These calculated values have been blurred a little, so none is exact

Calculations on mobile interstitial Cu [+1] in 4H-SiC with approximate r2SCAN yield a rate-limiting migration barrier (in all three dimensions) of 1.51 eV.
Calculations on carbon on the oxygen site paired with a Cu_i interstitial in monoclinic HfO2 with approximate HSE06 (remark: a level of C_O–Cu_i may be missing) yield a 0/-1 level below the conduction band minimum of 3.09 eV.